| Compound | Symmetry | Method | ε″ (interband, 3 eV) |
|---|---|---|---|
| Ca2NbPd9 | P4/mmm | ML-DFT-r2SCAN | 15.9 |
| SrMnGeO | P4/nmm | ML-DFT-r2SCAN | 7.40 |